Estimates from a network trained on simulations for possibly hypothetical materials.

At the ML-r2SCAN+rVV10 level, amorphous Ta91N6Y3 (2.513 g/cc) (remark: a learned potential made the glass) shows a per-atom formation energy of 0.27 eV per atom.